{"formula": "CuGe2", "sg": "#58", "xc": "ML-LDA", "states at Fermi level [per eV per atom]": 0.304}
{"formula": "Ac5Se6Y", "sg": "#12", "xc": "ML-r2SCAN+rVV10", "interband ε2 (1 eV)": 2.59}